A machine-learned model estimated all of the following values to approximate the stated functional; they are not calculations or measurements. Some random noise has been added.

The surrogate r2SCAN+rVV10 work of separation for Co(0001) on Ta3N5(011) (pseudobrookite structure) with 0.57 ML of F between them (remark: this method failed its lab check) is 1.12 J/m2.
The surrogate r2SCAN prediction for the interface segregation energy of Sn substituting for Ge at the interface between RhGe and Ge(001) (remark: an idealized interface) is -0.1 eV.
The entry for one N atom in place of a host Ge atom as a nearest neighbour of the Sb-on-Si substitution in SiGe records the surrogate HSE06 defect binding energy (pair and separate parts all uncharged, positive means bound) as about 1.4 eV.
With exchange and correlation described by surrogate HSE06, the pair binding strength (energy by which the neutral pair lies below its separate neutral constituents) for the nearest-neighbour configuration of one Zn atom in an interstitial position and the Se_N substitutional defect in GaN (P63mc) is 0.1 eV.
Here the neutral binding energy (referenced to the two isolated neutral defects, positive if pairing is favoured) for bulk 2H-WS2 containing O on the S sublattice and an extra Al atom between lattice sites as nearest neighbours is given by surrogate HSE06 as about 0.6 eV.
The surrogate r2SCAN value of the relaxed work of adhesion for SiC(110) (zinc blende structure) covered first with an amount of H equivalent to 1/3 ML and then with Cd(0001) (remark: not checked against measurements) is 0.63 J/m².
